Surrogate-model predictions

Task: estimate the ML-estimated HSE result for F on O's site next to interstitial C in HfO2 (space group Pca21) (remark: shallow levels aren't counted).
Answer: transition level (+3/+1) above E_v 2.94 eV

Task: estimate the estimated HSE result for a Si_{Al}-Be_{Al} pair in theta-aluminum(III) oxide (space group C2/m) (remark: shallow levels aren't counted).
Answer: donor level (+1/0) above E_v 0.54 eV